{"formula": "CoGa3 on H-terminated diamond(001)", "xc": "ML-r2SCAN with HSE06 band edges", "remark": "this method failed a lab check", "n-type Schottky barrier [eV]": 4.91}
{"formula": "junction between β-Al0.25In0.25Ga1.5O3 and β-(AlxGa1−x)2O3 (x = 0.625) (substrate: β-Ga2O3(010))", "xc": "an ML model of a dielectric-dependent hybrid with spin–orbit coupling", "remark": "this method failed a lab check", "conduction band offset Ec(second layer) − Ec(first layer) [eV]": 1.29}